indium phosphate (I4₁/amd, no. 141)
functional: ML-DFT-r2SCAN
highest longitudinal-optic (LO) polar mode frequency: 1198 cm^-1

GaCu₆Sn₂ (P4/mmm, no. 123)
functional: ML-DFT-r2SCAN
spectral width of the indefinite-permittivity range: 0.00 eV